{"compound": "BaK₂O₂", "space_group": "#141", "system": "potassium-site vacancy", "method": "ML-HSE", "remark": "further charges may be stable", "E(0/+) - E_VBM [eV]": 0.2}
{"compound": "WO₃", "space_group": "#14", "system": "carbon on the oxygen site", "method": "ML-HSE", "remark": "further charges may be stable", "E(0/+) - E_VBM [eV]": 3.0}
{"compound": "Sr₂Zn₂O₂SeS", "space_group": "#156", "system": "iron on the zinc site", "method": "ML-HSE", "remark": "further charges may be stable", "E(0/+) - E_VBM [eV]": 0.9}
{"compound": "BaGe₂O₂N₂", "space_group": "#60", "system": "oxygen-site vacancy", "method": "ML-DD-RSH-CAM", "remark": "further charges may be stable", "E(0/+) - E_VBM [eV]": 2.6}
{"compound": "Ca₃Sm₃AlGa₂O₁₂", "space_group": "#147", "system": "chlorine on the oxygen site", "method": "ML-r2SCAN with HSE06 band edges", "remark": "further charges may be stable; 4f levels left out", "E(0/+) - E_VBM [eV]": 5.2}
{"compound": "Pr₆ZnO₇(AsO₄)₂", "space_group": "#108", "system": "fluorine on the oxygen site", "method": "ML-r2SCAN with HSE06 band edges", "remark": "further charges may be stable; 4f levels left out", "E(0/+) - E_VBM [eV]": 4.1}
{"compound": "Cu₂ZnGeSe₂S₂", "space_group": "#31", "system": "aluminum on the zinc site", "method": "ML-HSE", "remark": "further charges may be stable", "E(0/+) - E_VBM [eV]": 1.4}
{"compound": "Sr₇Te₄PtPb₂", "space_group": "#8", "system": "tellurium-site vacancy", "method": "ML-HSE", "remark": "further charges may be stable", "E(0/+) - E_VBM [eV]": 0.8}
{"compound": "K₂O", "space_group": "#224", "system": "strontium on the potassium site", "method": "ML-r2SCAN with HSE06 band edges", "remark": "further charges may be stable", "E(0/+) - E_VBM [eV]": 2.7}
{"compound": "Ga₃O₃(PO₄)", "space_group": "#160", "system": "nitrogen on the oxygen site", "method": "ML-r2SCAN with HSE06 band edges", "remark": "further charges may be stable", "E(0/+) - E_VBM [eV]": 1.2}
{"compound": "HfGeTe4", "space_group": "Cmc21", "system": "Cr on Ge's site", "method": "ML-HSE", "remark": "further charges may be stable", "E(0/+) - E_VBM [eV]": 0.0}
{"compound": "MgCd2S3", "space_group": "Imm2", "system": "S on Cd's site", "method": "ML-HSE", "remark": "further charges may be stable", "E(0/+) - E_VBM [eV]": 0.9}
{"compound": "ScMoB₄", "space_group": "#55", "system": "hydrogen interstitial", "method": "ML-DD-RSH-CAM", "remark": "further charges may be stable", "E(0/+) - E_VBM [eV]": 0.4}
{"compound": "NdCS", "space_group": "#62", "system": "chlorine on the sulfur site", "method": "ML-DD-RSH-CAM", "remark": "further charges may be stable; 4f levels left out", "E(0/+) - E_VBM [eV]": 2.9}
{"compound": "Zr₃SiO₈", "space_group": "#121", "system": "cobalt on the zirconium site", "method": "ML-DD-RSH-CAM", "remark": "further charges may be stable", "E(0/+) - E_VBM [eV]": 1.0}
{"compound": "GaN", "space_group": "#186", "system": "hafnium on the gallium site", "method": "ML-HSE", "remark": "further charges may be stable", "E(0/+) - E_VBM [eV]": 3.3}
{"compound": "Cd₁₃TeS₁₂", "space_group": "#148", "system": "strontium on the tellurium site", "method": "ML-HSE", "remark": "further charges may be stable", "E(0/+) - E_VBM [eV]": 1.2}
{"compound": "Al₂Sn(BO₃)₂F₂", "space_group": "#141", "system": "chromium on the tin site", "method": "ML-HSE", "remark": "further charges may be stable", "E(0/+) - E_VBM [eV]": 1.3}
{"compound": "NZP-type SrTi₄(PO₄)₆", "system": "oxygen self-interstitial", "method": "ML-r2SCAN with HSE06 band edges", "remark": "further charges may be stable", "E(0/+) - E_VBM [eV]": 1.7}
{"compound": "CdZn4O5", "space_group": "I-4m2", "system": "C on O's site", "method": "ML-HSE", "remark": "further charges may be stable", "E(0/+) - E_VBM [eV]": 1.2}
{"compound": "Ba₃Fe₄O₉", "space_group": "#2", "system": "magnesium on the iron site", "method": "ML-HSE", "remark": "further charges may be stable", "E(0/+) - E_VBM [eV]": 0.5}
{"compound": "MgCdS2", "space_group": "R32", "system": "S on Cd's site", "method": "ML-r2SCAN with HSE06 band edges", "remark": "further charges may be stable", "E(0/+) - E_VBM [eV]": 0.9}
{"compound": "BaSc₂Se₄", "space_group": "#10", "system": "bromine on the selenium site", "method": "ML-r2SCAN with HSE06 band edges", "remark": "further charges may be stable", "E(0/+) - E_VBM [eV]": 1.6}
{"compound": "Mn₃ZnNb₂O₉", "space_group": "#164", "system": "aluminum on the zinc site", "method": "ML-r2SCAN with HSE06 band edges", "remark": "further charges may be stable", "E(0/+) - E_VBM [eV]": 2.9}
{"compound": "MgSc2S4", "space_group": "Fd-3m", "system": "Fe on Sc's site", "method": "ML-DD-RSH-CAM", "remark": "further charges may be stable", "E(0/+) - E_VBM [eV]": 0.1}
{"compound": "ZnV₂O₆", "space_group": "#12", "system": "chlorine on the oxygen site", "method": "ML-r2SCAN with HSE06 band edges", "remark": "further charges may be stable", "E(0/+) - E_VBM [eV]": 2.3}
{"compound": "CaSe", "space_group": "#225", "system": "lithium interstitial", "method": "ML-r2SCAN+rVV10 with HSE06 band edges", "remark": "further charges may be stable", "E(0/+) - E_VBM [eV]": 2.9}
{"compound": "FeTaO₄", "space_group": "#14", "system": "oxygen-site vacancy", "method": "ML-r2SCAN with HSE06 band edges", "remark": "further charges may be stable", "E(0/+) - E_VBM [eV]": 3.1}
{"compound": "CdIn4As4S", "space_group": "R3m", "system": "S on As's site", "method": "ML-HSE", "remark": "further charges may be stable", "E(0/+) - E_VBM [eV]": 0.5}
{"compound": "InAlSb₂", "space_group": "#122", "system": "antimony-on-indium antisite defect", "method": "ML-HSE", "remark": "further charges may be stable", "E(0/+) - E_VBM [eV]": 0.7}
{"compound": "MgCdO2", "space_group": "Cm", "system": "Pr on Cd's site", "method": "ML-HSE", "remark": "further charges may be stable; 4f levels left out", "E(0/+) - E_VBM [eV]": 2.4}
{"compound": "CaZnO2", "space_group": "Pna21", "system": "Tm on Ca's site", "method": "ML-HSE", "remark": "further charges may be stable; 4f levels left out", "E(0/+) - E_VBM [eV]": 3.8}